Crystal; Symmetry; System; Method; Electron effective mass [m_0]
Ho3MgVGa4Sb3O16; P4122; -; ML-DFT-r2SCAN; 0.83
TlNbS6; Cc; -; ML-DFT-r2SCAN; 2.41
C₂H₈CaO₆As₂; P2₁; -; ML-r²SCAN+rVV10; 1.34
Br12 Cs9 Ga3 I2 Sb2; Pna2₁; -; ML-r²SCAN+rVV10; 2.48
GaAl4Sb5; Imm2; -; ML-r²SCAN+rVV10; 0.29
Mg1 O5 Ta2; P2; -; ML-r²SCAN+U+rVV10; 2.32
Gd2 Ge3 O9; P6₃/m; carriers: electrons; ML-HSE06 with spin-orbit coupling where it matters, over all directions; 0.47
F6 H3 K1 Sn1; R3̄; -; ML-DFT-r2SCAN; 1.52
C32 Hg1 Ni7 O32; R3; -; ML-r²SCAN+rVV10; 13.6
C4Sr5EuN2O7S; P21/c; -; ML-r²SCAN+rVV10; 1.70
F6 O1 Ra4; Pmma; -; ML-DFT-r2SCAN; 0.47
O6 P2 Rb4 S5 U2; P1̄; -; ML-r²SCAN+rVV10; 18.2